Machine-learning estimates for possibly hypothetical materials (not first-principles results).

compound; symmetry; case; method; remark; transition level above valence band (+1/0) [eV]
C3N4; P63/m; N on C's site; ML-r2SCAN with HSE06 band edges; further charges may be stable; 2.00
ordered Mg₀.₅Hg₀.₅SnAs₂; I4̄; oxygen at the arsenic position; ML-DFT-HSE06; further charges may be stable; 0.40